Estimates, from a fitted model

ML-estimated band gap [electron volts]:
Al0.19B0.81N = 6.0
Fe₆ScSr₂PO₁₅ = 2.1
Ba₁.₆Sr₀.₄HgTe₅ = 1.0
Cd₀.₇Zn₀.₃Se = 1.9
CsCO₃ = 5.7
Dy₀.₀₅Gd₀.₉₅AgSe₂ = 1.6
Co₀.₁As₁.₉Pt = 0.55
Ba₃Sc₁.₅₄Bi₀.₄₆MoO₉ = 2.4
Na₂Ge₂Zn₃S₈ = 3.2
Ag₀.₇Cs₀.₃Ca₂Nb₃O₁₀ (space group Pna2₁, #33) = 3.4
GaP₀.₃₃Sb₀.₆₇ (space group F4̄3m, #216) = 1.1
Er₂O₂Te = 2.1
Cs₂Zn₀.₉₅Cd₀.₀₅Ge₃S₈ = 3.3
NaLa₀.₁₄Al₀.₈₆S₃ = 3.0
Co₂La₂S₂O₃ = 1.5
Ag₈Sc₆SiSe₁₅ = 1.3
As2.91V0.09Pb5IO12 = 3.2
Al₂H₄V₂Sb₂O₉F₂ = 2.4
PbFe₀.₁₂Se₀.₈₈ = 0.30
Cd0.85Zn0.15Te (space group F-43m) = 1.6
Ge₀.₂₅Ti₀.₇₅O₂ = 3.2
Li₂GeS₃ = 3.3
Cs9SbP4O16 = 4.8
In₂S₀.₀₄Te₀.₉₆Se₄ = 1.6
CsPdCl3 = 2.2
PdNiCaO₄ (space group Imma, #74) = 1.5
MgBr₂O₆ (space group Pbca, #61) = 5.5
AgBS₂ = 3.4
Ga₁.₉₅Ag₀.₁Se₂.₉ = 2.1
SnNb₁.₉₈Ta₀.₀₂O₆ = 2.4
RbPdCl3 = 2.1
Mo₄Pr₂O₁₅ = 3.4